Estimated by a model fitted to DFT

Compound & Space group & Case & Theory & Migration barrier [eV] \\
\hline
Al2O3 & R-3c & Ta migration by the interstitial mechanism, corundum, charge +1 & ML-r2SCAN & 2.95 \\
aluminium & - & vacancy-assisted diffusion of substitutional Ga on Al sites & ML-r2SCAN & 0.77 \\
hexagonal lanthanum(III) oxide & - & interstitial Ta diffusion, +5 charge state & estimated r2SCAN & 1.97 \\
gallium(III) nitride & - & vacancy-assisted diffusion of substitutional Na on Ga sites, -5 charge state & estimated HSE06 & 2.27 \\